Output of a DFT surrogate (not calculations).

We ran ML-DFT-r2SCAN on Fe51Ni31Ta18 metallic glass (at.%) (remark: a learned potential made the glass; the modulus is about 15% above a fully relaxed glass's) and found that its elastic modulus is 146 GPa. We ran an ML model of a dielectric-dependent hybrid with spin–orbit coupling on the junction between SrTiO3 and SrxCa1−xHfO3 (x = 0.5) on a (001) LSAT substrate (remark: this method failed a lab check) and found that its CBO (Sr0.5Ca0.5HfO3 relative to SrTiO3) is 2.34 eV. We ran ML-DFT-r2SCAN on Zn3Mg4BaSb4F4 (P4/nmm) and found that its hole effective mass mp* is 0.39 m_0. When Cu2Pd9Te (P4/mmm) is calculated with ML-DFT-r2SCAN, the predicted E_gap is 0.00 eV. We ran ML-r²SCAN+rVV10 on Ta-terminated TaN(10−12) (tungsten carbide type) with a Pd(111) overlayer (remark: this method failed a lab check) and found that its interfacial cleavage energy is 4.92 J/m2. When the hydrogen interstitial (H_{i}) in Hf3Ca2O8 (C2/m) is calculated with an ML model of the study of a defect (r²SCAN, against HSE06's band edges, with one trapped carrier's self-interaction removed) (remark: further charges may be stable), the defect formation energy E_f (EF at midgap, most favorable chemical potentials) is 0.63 eV. We ran ML-DFT-HSE06 on a tantalum-on-hafnium substitution (TaHf) in HfO2 (P21/c) (remark: further charges may be stable) and found that its (0/-) charge transition level above the VBM is 5.12 eV. We ran ML-DFT-HSE06 on TiMgN2 (Pna21) and found that its predicted E_gap is 3.81 eV. We ran ML-DFT-HSE06 on BiCdGdO4 (C2/m) and found that its ion-clamped dielectric constant is 4.57. When ThPt (Cmcm) is calculated with ML-DFT-r2SCAN, the ρ(300 K) is 14.7 μΩ cm. When a-SnO2–P2O5 (91.3 mol% SnO2, 8.7 mol% P2O5) is calculated with ML-r²SCAN+rVV10 (remark: a learned potential made the glass), the density is 5.83 g/cm³. We ran ML-HSE06 with spin–orbit coupling on GaAs0.375Sb0.625/Cd0.6875Mg0.3125Se0.9375Te0.0625 on Zn0.125Cd0.875Se(001) (remark: this method failed a lab check) and found that its CBO (Cd0.6875Mg0.3125Se0.9375Te0.0625 relative to GaAs0.375Sb0.625) is -0.08 eV. We ran ML-r²SCAN+rVV10 on monazite-structured LaPO4(010) with a Pt3Sn(111) overlayer (remark: this method failed a lab check) and found that its interfacial cleavage energy is 0.61 J/m2. We ran ML-r²SCAN with HSE06 band edges on the CdSe(000-1)–W2B interface (remark: this method failed a lab check) and found that its ΦBn is 0.10 eV. We ran ML-DFT-r2SCAN on MgInCa (Pnma) and found that its intraband plasma frequency is 3.67 eV. When V2Ti2F7 (P1) is calculated with ML-r²SCAN+U (remark: without LO-TO splitting), the top zone-centre optical mode is 492 cm⁻¹.